Machine-learned estimates follow: all values approximate what the named method would give, and none is a calculation or measurement. Some random noise has been added.

The surrogate HSE06 prediction for the binding energy (neutral defects, isolated defects minus complex) of a Ni-for-Mg substitution next to a Te-for-O substitution (NiMg–TeO) in MgO (magnesium oxide) is about 1.1 eV.
The surrogate HSE06 pairing energy (neutral defects, positive = bound) for the complex formed by O-site C and N-site Sn (CO–SnN) in sinoite (Si2N2O) is 1.6 eV.
What does surrogate HSE06 give for the complex binding energy (isolated defects minus complex) for neutral defects of a vacancy of W next to interstitial Au in 2H-WS2 (P63/mmc)? 2.2 eV.
If surrogate HSE06 is used for a pair made of Te substituting for N and an interstitial Ta atom in β-silicon nitride, the resulting association energy (> 0 is attractive) for neutral pair from neutral constituents is about -0.78 eV.
The value we adopt for the surrogate HSE06 binding energy (positive if they attract) (between neutral defects) of a nearest-neighbor Naᵢ–Mo_Ti pair in rutile titania (P4₂/mnm, tetragonal) is 2.34 eV.
Entry for Fe_{i}–W_{i} in C (Fd-3m, cubic): surrogate HSE06 Eb (positive if bound) for neutral defects = about 4.09 eV.
Applied to a defect pair of Te-site Si and Te-site S (Si$_{Te}$–S$_{Te}$) in zinc-blende CdTe, surrogate HSE06 gives the binding energy of the complex (> 0 is attractive) for neutral pair from neutral constituents as -0.42 eV.
According to surrogate HSE06, the E$_{bind}$ (isolated defects minus complex) for neutral defects for Nb on B's site next to Ta on B's site in h-BN (P63/mmc) equals 1.8 eV.
For an antimony atom occupying an oxygen lattice site next to a cobalt atom occupying an aluminum lattice site in θ-alumina, we find the surrogate HSE06 binding energy (positive if they attract) (between neutral defects) to be 0.74 eV.
The predicted binding energy (positive if they attract) (between neutral defects) for interstitial Au next to interstitial Li in rutile GeO2 (P42/mnm), using surrogate HSE06, is 2.4 eV.
The binding energy for neutral pair from neutral constituents (positive means attraction) that surrogate HSE06 assigns to the selenium-manganese pair (Se_O–Mnᵢ) in rutile GeO₂ is 0.16 eV.
For a system consisting of an In(Zn)-C(O) pair in B4 zinc monoxide, the surrogate HSE06 binding energy (neutral defects, > 0 is attractive) is about 1.8 eV.
The predicted binding energy (positive if they attract) (between neutral defects) for the complex formed by an Au atom occupying a Sn lattice site and a P atom occupying a Sn lattice site in α-stannous oxide (P4/nmm), using surrogate HSE06, is 1.3 eV.
